Estimated by a model fitted to DFT

compound & space group & case & functional & remark & result \\
\hline
SiC & P63mc & interstitial In with charge +1, 4H & ML-predicted HSE06 & - & long-range migration barrier 2.29 eV \\
CuAu-I ordered InGaAs2 & P-4m2 & Zn in place of one In atom beside a Sc atom occupying an In site, an ordered alloy & ML-predicted HSE06 & - & binding energy of the neutral pair -0.03 eV \\
alpha-SnO & P4/nmm & Ti_Sn-Mn_i complex & estimated HSE06 & - & binding energy (positive if they attract) (Ti_Sn(0) + Mn_i(+1) → Ti_Sn–Mn_i(+1)) 0.26 eV \\
monoclinic HfO2 & P21/c & Mg on Hf's site next to interstitial Fe & estimated HSE06 & - & pair binding energy at total charge +2 2.79 eV \\
ZrO2 & - & Ta_int^+3, monoclinic & surrogate r2SCAN & - & energy barrier for diffusion (excluding formation) 2.44 eV \\
wurtzite GaN & P63mc & substitutional O on the N site and interstitial Cr side by side & ML-estimated HSE06 & - & binding energy (Fermi level at the conduction band's bottom) 0.37 eV \\
beta-Ga2O3 & C2/m & complex of La on the Ga sublattice and the Zn_Ga substitutional defect at nearest-neighbour separation & ML-HSE06 & shallow levels aren't counted & ε(0/-1) − E_V 1.19 eV \\
Hf0.5Zr0.5O2 in hafnia's polar orthorhombic form, with Hf and Zr in alternate (001) planes & - & Ba on Zr's site next to W on Hf's site & surrogate HSE06 & - & reaction energy gain for Ba_Zr(-2) + W_Hf(0) → Ba_Zr–W_Hf(-2) 0.24 eV \\
rutile TiO2 & P42/mnm & single Mn interstitial and Ba substituting for Ti side by side & ML-HSE06 & - & neutral complex dissociation energy 3.6 eV \\
α-BeO & - & Zn_Be-F_i pair & ML-estimated HSE06 & - & charge-neutral pair binding energy 0.54 eV \\
bulk 2H-MoS2 & - & single Na atom replacing Mo and As substituting for Mo on neighbouring sites & ML-estimated HSE06 & - & stabilization energy of the pair in As_Mo(0) + Na_Mo(-1) → As_Mo–Na_Mo(-1) 1.08 eV \\
quartz (SiO2) & P3221 & phosphorus substituting for silicon beside sodium at a silicon site & ML-predicted HSE06 & shallow levels aren't counted & (-1/-2) level measured from the valence band maximum 3.31 eV \\
BN & F-43m & F_N substitutional defect and interstitial H side by side & ML-HSE06 & shallow levels aren't counted & 0/-1 ionization level above the VBM 5.02 eV \\
α-Al2O3 & - & Sn substituting for Al and the O monovacancy side by side & ML-HSE06 & - & Fermi-level-dependent binding energy at mid-gap 2.04 eV \\
bixbyite In2O3 & - & complex of a single Nb atom replacing In and the Fe_i defect at nearest-neighbour separation & ML-predicted HSE06 & - & binding energy (positive if they attract) (Nb_In(+2) + Fe_i(0) → Nb_In–Fe_i(+2)) 0.09 eV \\
w-AlN & - & Ni_i interstitial beside S substituting for N & ML-estimated HSE06 & shallow levels aren't counted & location of ε(+1/0) above the valence band edge 4.86 eV \\
C & Fd-3m & nearest-neighbour configuration of the Na interstitial and the Mg-on-C substitution & ML-predicted HSE06 & - & binding energy for all-neutral constituents 5.96 eV \\
diamond cubic Si & Fd-3m & complex of an extra, interstitial C atom and a Ni interstitial & surrogate HSE06 & - & stabilization energy of the pair in C_i(+1) + Ni_i(0) → C_i–Ni_i(+1) 0.73 eV \\
cubic ZnTe & - & Cl on Te's site next to Mg on Zn's site & estimated HSE06 & - & E_B (neutral) 0.41 eV \\